Surrogate-model predictions

| Compound | Space group | System | Method | Remark | Result |
|---|---|---|---|---|---|
| 4H-SiC | P63mc | As on Si's site next to Mg on Si's site | ML-estimated HSE06 | shallow levels aren't counted | position of the 0/-1 level above the VBM 0.8 eV |
| hafnon, HfSiO4 | - | Ta in place of one Si atom beside a Sr atom occupying a Hf site | estimated HSE06 | shallow levels aren't counted | position of the -2/-3 level above the VBM 6.49 eV |
| zinc-blende ZnS | - | F_S-Cu_i pair | ML-predicted HSE06 | shallow levels aren't counted | ε(+2/0) referenced to the valence band edge 1.93 eV |
| zinc-blende GaP | - | first-neighbour pair formed by an extra Cu atom between lattice sites and B substituting for Ga | estimated HSE06 | shallow levels aren't counted | transition level above valence band (+1/-1) 1.8 eV |